Machine-learning estimates, not calculations

Zr(0001) on VSi-ended V3Si(001) (A15 structure) by estimated r²SCAN+rVV10 (remark: this method has passed no lab check, and failed one on pairs that react) -> work of separation 4.23 J/m^2